ML estimates for materials that may not exist (not simulated directly):

We ran ML-DFT-HSE06 on AuBiSr2 (space group No. 18) and found that its estimated Eg is 0.60 eV.

When CdCs2Se4Si (space group No. 86) is calculated with ML-DFT-HSE06, the estimated Eg is 3.27 eV.

When CsHg6K4Mg2P8Rb3 (space group No. 12) is calculated with ML-DFT-HSE06, the estimated Eg is 1.25 eV.

When C33H24N4 (space group No. 1) is calculated with ML-DFT-HSE06, the estimated Eg is 2.81 eV.

We ran ML-HSEsol on La2CaO2S2 (space group P-4m2) and found that its estimated Eg is 3.86 eV.

When I12K4OTi4 (space group No. 8) is calculated with ML-DFT-HSE06, the estimated Eg is 1.68 eV.

When Cd2HgS2Se (space group No. 44) is calculated with ML-DFT-HSE06, the estimated Eg is 1.26 eV.

We ran ML-DFT-HSE06 on BBa2Mn2Se7 (space group No. 11) and found that its estimated Eg is 0.00 eV.